## ReB₂/O-terminated diamond (001)
ML-r²SCAN with HSE06 band edges results
remark: this method failed a lab check
Schottky barrier to the conduction band: 3.00 eV

## Ti₃Rh₅/AlP (110)
ML-r²SCAN with HSE06 band edges results
remark: this method failed a lab check
Schottky barrier to the conduction band: 0.74 eV

## Zr/SiGe (110)
ML-r²SCAN with HSE06 band edges results
remark: this method failed a lab check
Schottky barrier to the conduction band: 0.60 eV

## HfGe/diamond (111)
ML-r²SCAN with HSE06 band edges results
remark: this method failed a lab check
Schottky barrier to the conduction band: 4.01 eV

## ScB₂/6H-SiC (0001)
ML-r²SCAN with HSE06 band edges results
remark: this method failed a lab check
Schottky barrier to the conduction band: 1.03 eV

## Hf₅Sn₃/Si (111), with segregated W
ML-r²SCAN with HSE06 band edges results
remark: this method failed a lab check
Schottky barrier to the conduction band: 0.39 eV

## PtSn₄/AlGaN₂ (101̄0)
ML-r²SCAN with HSE06 band edges results
remark: this method failed a lab check
Schottky barrier to the conduction band: 1.94 eV

## TaNi₂/ZnO (0001̄)
ML-r²SCAN with HSE06 band edges results
remark: this method failed a lab check
Schottky barrier to the conduction band: 0.22 eV

## ScRh₃/O-terminated diamond (111)
ML-r²SCAN with HSE06 band edges results
remark: this method failed a lab check
Schottky barrier to the conduction band: 4.13 eV

## YB2 on GaN(000-1)
ML-r²SCAN with HSE06 band edges results
remark: this method failed a lab check
Schottky barrier to the conduction band: -0.28 eV

## Hf₄CuSi₄/Si (110), with segregated F
ML-r²SCAN with HSE06 band edges results
remark: this method failed a lab check
Schottky barrier to the conduction band: 0.33 eV

## VB/AlGaN₂ (101̄0)
ML-r²SCAN with HSE06 band edges results
remark: this method failed a lab check
Schottky barrier to the conduction band: 1.68 eV